Surrogate-model predictions for real and hypothetical materials.

Crystal & Theory & Remark & Effective work function [eV] \\
\hline
crystalline AuCuN2 on amorphous HfO2 with 4.5 O/nm² between them & ML-r2SCAN meta-GGA & a learned potential made the glass; this method failed a lab check & 5.14 \\
amorphous HfO$_{2}$ covered by HfIr, with 7 interfacial O atoms per nm² & ML-r2SCAN meta-GGA & a learned potential made the glass; this method failed a lab check & 4.10 \\
amorphous HfSiO$_{4}$ covered by Sr$_{3}$Pt, with 7 interfacial O atoms per nm² & ML-r2SCAN meta-GGA & a learned potential made the glass; this method failed a lab check & 3.74 \\
crystalline HfMoC2 on amorphous Al2O3 & ML-r2SCAN meta-GGA & a learned potential made the glass; this method failed a lab check & 3.92 \\
amorphous SiO$_{2}$ covered by CoSi & ML-r2SCAN meta-GGA & a learned potential made the glass; this method failed a lab check & 4.41 \\
amorphous ZrO$_{2}$ covered by GaCd & ML-r2SCAN meta-GGA & a learned potential made the glass; this method failed a lab check & 3.89 \\
amorphous Al$_{2}$O$_{3}$ covered by crystalline IrTa & ML-r2SCAN meta-GGA & a learned potential made the glass; this method failed a lab check & 4.39 \\
amorphous Al$_{2}$O$_{3}$ covered by largely disordered La$_{3}$Ru, with 2 interfacial O atoms per nm² & ML-r2SCAN meta-GGA & a learned potential made the glass; this method failed a lab check & 3.10 \\